Formula  Space group  Theory  Estimated energy band gap [eV]
monoclinic As4 Cs1 Ga1 S3 Se3  P2/m  ML-r2SCAN+rVV10  1.8